Values estimated by a neural network for possibly hypothetical materials (not calculations):

With ML-r2SCAN, we obtain for BaAu2Zn2In (P-3m1) a direction-averaged coefficient of linear thermal expansion (CLTE) at 300 K of 18.7 ppm/K.